Surrogate-model predictions

Q: What does ML-estimated r²SCAN+rVV10 give for Pnma LaFeO3(100) on Pnma NaMgF3(001)?
A: The work of separation is 1.94 J/m².

Q: What does ML-estimated r²SCAN+rVV10 give for the Ag3Sn(001) (Pmmn)/Li3PO4(100) (Pnma) interface (remark: this method failed a lab check: work of separation)?
A: The work of separation is 0.52 J/m².

Q: What does ML-estimated r²SCAN+rVV10 give for the CrB4(101) (Pnnm)/ZnSnP2(100) (I-42d) interface (remark: this method failed a lab check: work of separation)?
A: The work of separation is 1.6 J/m².

Q: What does ML-estimated r²SCAN+rVV10 give for the RhSi(111) (P213)/CaF2(111) (Fm-3m) interface (remark: this method failed a lab check: work of separation)?
A: The work of separation is 0.79 J/m².

Task: estimate the ML-estimated r²SCAN+rVV10 result for the Hf5Te4(110) (I4/m)/LaCuO3(10-14) (R-3c) interface.
Answer: work of separation 3.34 J/m²

Q: What does ML-estimated r²SCAN+rVV10 give for the YPt3(110) (Pm-3m)/NaN3(11-20) (R-3m) interface (remark: this method failed a lab check: work of separation)?
A: The work of separation is 0.97 J/m².

Q: What does ML-estimated r²SCAN+rVV10 give for the Ba(110)/YAlO3(100) interface (remark: this method failed a lab check: a work of adhesion's change between two substrates)?
A: The work of separation is 0.94 J/m².

Task: estimate the ML-estimated r²SCAN+rVV10 result for the HfMo2(110) (Fd-3m)/CsBr(110) (Pm-3m) interface (remark: this method failed a lab check: work of separation).
Answer: work of separation 0.85 J/m²

Q: What does ML-estimated r²SCAN+rVV10 give for the AuZn(110) (Pm-3m)/Ba5Sb4(201) (Cmce) interface (remark: this method failed a lab check: work of separation)?
A: The work of separation is 1.52 J/m².

Task: estimate the ML-estimated r²SCAN+rVV10 result for the OsSi(110) (P213)/NaCl(110) (Fm-3m) interface.
Answer: work of separation 0.51 J/m²

Task: estimate the ML-estimated r²SCAN+rVV10 result for C2/m Ni3Sn4(100) on Pm-3m NdB6(111).
Answer: work of separation 2.06 J/m²

Q: What does ML-estimated r²SCAN+rVV10 give for the Ni2Si(100) (Pnma)/GeAsSe(001) (Pnna) interface (remark: this method failed a lab check: work of separation)?
A: The work of separation is 1.21 J/m².

Task: estimate the ML-estimated r²SCAN+rVV10 result for the LaNi2(100) (Fd-3m)/TaO2(110) (P42/mnm) interface.
Answer: work of separation 2.18 J/m²

Q: What does ML-estimated r²SCAN+rVV10 give for the Mo(110) (Im-3m)/Nb4AlC3(0001) (P63/mmc) interface?
A: The work of separation is 5.04 J/m².

Q: What does ML-estimated r²SCAN+rVV10 give for the TaB2(10-11) (P6/mmm)/MnTiO3(0001) (R-3) interface (remark: this method failed a lab check: work of separation)?
A: The work of separation is 1.31 J/m².

Task: estimate the ML-estimated r²SCAN+rVV10 result for the Ti5Se4(110) (I4/m)/CdSe(10-10) (P63mc) interface (remark: this method failed a lab check: work of separation).
Answer: work of separation 0.57 J/m²